Estimates, from a fitted model

# ML-estimated highest zone-center phonon frequency [cm⁻¹]; ML-estimated elastic modulus E [GPa]; ML-estimated compression modulus [gigapascals]
Cr₀.₉₆Ga₂.₀₄Te₄ (space group C2/m, No. 12) 269 42.2 27.4
Tb₂Hf₂Co₄Ge₂O₁₅ 804 166 150
RbZrSeN 605 95 66
Ru(SeO₄)₂ 951 48.6 26.6
Ba₄Ge₂Si₃Zn₆ 294 80 48.4
HfGaPt 224 211 183
Ba₂KIO₆ (space group Fm3̄m, No. 225) 726 94 80
Cs₂HgTiSe₄ 357 21.6 17.4
CaSn(GeO₃)₃ 916 118 117
NaBaH3 (space group Pm-3m) 850 51 27.3
Mn₀.₁₉₆₄Zn₀.₇₈₅₆Cr₂.₀₀₆Al₀.₀₀₄O₄ 689 201 207
CuSe₂Br 220 32.1 27.7
Pb2PdBr6 223 20.3 21.0
Yb₂FeCoO₆ 647 204 171
Sr₂Fe₂As₂O 463 101 68
Ca₃Ge₄Ir₅ 300 162 139
Cs₄CoMoC₈N₈Br₃ 1911 23.2 17.0
Na₃TaSe₄ 285 20.3 20.4
Sb₄S₃ 283 44.4 35.1
Se₃Br₄ (space group R3̄m, No. 166) 277 14.8 9.9
La₄O₄S₃ 493 102 89
PrCo₁.₆₂Ni₀.₁₈As₂ 271 138 86
Pr3Ta2N6 696 237 172
MgH₂SeO₅ 2611 79 47.9